Approximate values: calculated results with some random noise added.

For reference, the approximate DFT-HSE06 binding energy Eb for Fermi level at the valence band maximum (positive means attraction) for Be on Al's site next to Ti on Al's site in wurtzite AlN (P63mc) is 0.04 eV.
When Cmcm Ta3N5(110) on I-42d MgGeP2(100) is treated with approximate r2SCAN+rVV10 with HSE06 band edges, the valence band offset ΔEv (positive if lower in the substrate) is about -1.50 eV.
The short answer is that the approximate DFT-r2SCAN trap level Et − Ev (+/0) for the La_{Al}-O_{i} associate in corundum (aluminum(III) oxide) is about 0.6 eV.
Using approximate r2SCAN+rVV10 with HSE06 band edges, we find that the conduction band offset ΔEc (positive if lower in the bottom layer) for 1L-molybdenum ditelluride/1L-phosphorene is about 0.0 eV.
The approximate DFT-r2SCAN number for the three-dimensional diffusion barrier (upper limit) of Fe_{i} migration in wurtzite aluminium nitride (P6_3mc, hexagonal, +2 charge state) (remark: At the highest saddle the closed shell isn't the lowest electronic state; If the spin changes on the way, to 4 unpaired electrons, the barrier in r2SCAN could be as low as 1.30 eV; In HSE06 the form with 4 unpaired electrons is 0.10 eV lower, and its own barrier is 1.11 eV; If the spin changes on the way, to 2 unpaired electrons, the barrier in r2SCAN in the smaller cell could be as low as 1.97 eV) is 4.6 eV.
The entry for tetragonal yttrium disilicide (103)/hexagonal molybdenum ditelluride (0001) (remark: this method failed a lab check: a barrier's change between two metals on one substrate) records the approximate r2SCAN+rVV10 with HSE06 band edges barrier height ΦBp as 0.39 eV.
When N on O's site in θ-Al2O3 (C2/m) is treated with approximate DFT-HSE06, the trap depth Ec − Et (2+/+) is 5.8 eV.
Going by approximate DFT-HSE06, the migration barrier for 3D diffusion for B migration by the vacancy mechanism in GaN (P63mc, wurtzite, on Ga's site, paired with a vacancy of Ga, charge -3) should be about 1.91 eV.
Method: approximate DFT-HSE06; property: energy to transfer the dopant from the GaAs interior to the interface; structure: substitutional Bi on the As site at the AlAs/GaAs(001) interface (1.56×10¹⁴ per cm²); value: 0.01 eV.
In this work, the barrier height ΦBp for copper diselenide (010)/barium selenide (100) (remark: this method failed a lab check: a barrier's change between two metals on one substrate) at the approximate r2SCAN+rVV10 with HSE06 band edges level is 0.5 eV.
What does approximate DFT-r2SCAN give for the trap level Et − Ev (0/2-) of Na on Zn's site next to a vacancy of Zn in wurtzite ZnO (P63mc) (remark: the host may rearrange around Na_Zn–v_Zn(0))? about 0.43 eV.
Estimated trap depth Ec − Et (0/-) for the Li_{Be} defect in wurtzite beryllium monoxide (approximate DFT-HSE06): about 8.99 eV.
In the approximate PBE0 description of N on O's site next to S on O's site in wurtzite ZnO (P63mc) (remark: N_O–S_O can rearrange into a lower defect), the trap level Et − Ev (0/-) is 1.6 eV.
The binding energy Eb for neutral pair from neutral constituents (positive means attraction) that approximate DFT-HSE06 assigns to Li on Ga's site next to S on N's site in wurtzite GaN (P63mc) is 4.59 eV.
Approximate DFT-HSE06 puts the trap depth Ec − Et (2+/+) for the Cl_{O}-Zr_{Al} associate in corundum (aluminum(III) oxide) at 2.9 eV.
